Estimates from a network trained on simulations for real and hypothetical materials.

[ML-r2SCAN+rVV10] Rb4P2S6 in P21/c, monoclinic: dE_g/dP = 65 meV/GPa
[ML-DFT (r2SCAN)] In2BeSe4 in I-4, tetragonal: specific heat at constant volume at 298 K = 0.288 J g⁻¹ K⁻¹